Surrogate-model predictions

ML-HSE gives Si-site Te paired with antisite C on the Si sublattice in beta-SiC a binding energy E_b (positive means attraction) for neutral defects of 0.39 eV.
surrogate HSE gives W-site Ga paired with W-site Be in 2H-WS2 a binding energy E_b (positive means attraction) for n-type limit, E_F = E_c of -2.28 eV.
ML-estimated HSE predicts that interstitial Be paired with Hf-site Be in monoclinic HfO2 has a binding energy E_b (positive means attraction) for (Be_Hf–Be_i)⁻² formed from Be_Hf⁻² + Be_i⁰ of 1.15 eV.
estimated HSE predicts that a native O interstitial paired with Ga-site Ag in monoclinic InGaZnO4 in P2/m (an ordered alloy) has a binding energy E_b (positive means attraction) for (Ag_Ga–O_i)⁰ formed from Ag_Ga⁰ + O_i⁰ of 0.86 eV.
ML-predicted HSE predicts that interstitial O paired with Si-site Ga in β-Si3N4 has a binding energy E_b (positive means attraction) for (Ga_Si–O_i)⁰ formed from Ga_Si⁰ + O_i⁰ of 0.49 eV.
ML-estimated HSE predicts that In on B's site next to Sr on B's site in BN in F-43m has a binding energy E_b (positive means attraction) for p-type limit, E_F = E_v of 0.62 eV.
ML-estimated HSE predicts that interstitial Cu paired with O-site Cl in ZnO has a binding energy E_b (positive means attraction) for p-type limit, E_F = E_v of -1.02 eV.
ML-estimated HSE predicts that Nb on Al's site next to interstitial Cu in α-Al2O3 in R-3c has a binding energy E_b (positive means attraction) for (Nb_Al–Cu_i)⁺² formed from Nb_Al⁺¹ + Cu_i⁺¹ of 0.09 eV.
estimated HSE gives O-site F paired with Si-site Be in tetragonal HfSiO4 in I41/amd a binding energy E_b (positive means attraction) for (Be_Si–F_O)⁻¹ formed from Be_Si⁻² + F_O⁺¹ of 2.1 eV.
ML-HSE predicts that Al-site Zr paired with N-site O in AlN has a binding energy E_b (positive means attraction) for neutral defects of 1.43 eV.
estimated HSE gives interstitial C next to interstitial Mn in rutile TiO2 in P42/mnm a binding energy E_b (positive means attraction) for (C_i–Mn_i)⁰ formed from C_i⁰ + Mn_i⁰ of 0.85 eV.
surrogate HSE predicts that Na on W's site next to a vacancy of Se in 2H-WSe2 in P63/mmc has a binding energy E_b (positive means attraction) for E_F = E_v + E_g/2 of 1.59 eV.
ML-HSE predicts that Ge-site Y paired with Ge-site Na in rutile GeO2 has a binding energy E_b (positive means attraction) for (Na_Ge–Y_Ge)⁻³ formed from Na_Ge⁻² + Y_Ge⁻¹ of -0.19 eV.
surrogate HSE gives interstitial H paired with Si-site Nb in low quartz (SiO2) a binding energy E_b (positive means attraction) for (Nb_Si–H_i)⁺¹ formed from Nb_Si⁰ + H_i⁺¹ of 0.42 eV.
estimated HSE predicts that Zr-site Si paired with Zr-site La in monoclinic HfZrO4 in Pc (an ordered alloy) has a binding energy E_b (positive means attraction) for (La_Zr–Si_Zr)⁺¹ formed from La_Zr⁰ + Si_Zr⁺¹ of 0.64 eV.
estimated HSE predicts that Sn-site Sc paired with Sn-site Ag in α-SnO has a binding energy E_b (positive means attraction) for neutral defects of 0.74 eV.